Estimates, from a fitted model

compound | ML-estimated band gap [electronvolts]
In₁.₉₆Ga₀.₀₄HgSe₄ 1.39
NdP₀.₀₂V₀.₉₈O₄ 3.62
Co₀.₆Zn₀.₄Ta₂O₅.₈₅N₀.₁ 2.92
Eu₄Bi₂O₉ 2.89
Nd₂Sn₃Se₇O₂₀ 4.20
SiGe₂TeO₇ 4.35
SrTiAs₂O₈ 3.26
Eu₆Ga₂SnSe₁₁ 1.72
TaBiS₄ 1.00
ON1.38S1.62 3.01
Na0.2K0.8S 2.27
NaHf2BiO6 3.38
LiZn2O2 3.14
LiScSe₂ 2.17
indium(III) chloride 5.10
Zn₀.₉₈Ag₀.₀₂Cu₁.₉₅Ge₀.₀₉Si₀.₉₃Se₄ 2.07
Ca₃Co₄V₆O₂₄ 1.60
K₂Ce(AsO₄)₂ 2.67
ZnSbO₃ 3.04
NaSiB₆ (space group Cmce) 2.18
Y2Nb2Tl6S11 1.59
Ba₂LaBi₄SF₁₇ 4.10
Sr₂Ni₀.₃Zn₀.₇TeO₆ (space group C2/m) 3.99
AgMg₂InSe₄ 2.09
RbGd₇S₁₁ 2.44
Bi2Te2.9Se0.1 0.19
Rb2Sn1.98Ge0.02Hg3S8 2.48
Mn₃SeO₉ 1.51
Mg₂CdTe₃ 2.67
CsGe₀.₆Si₀.₄B₃O₇ 6.01
Ba2As0.83Bi1.17Se5 (space group P21) 1.11
Pt₀.₇₇₆Pd₀.₁₉₄S₂ 0.77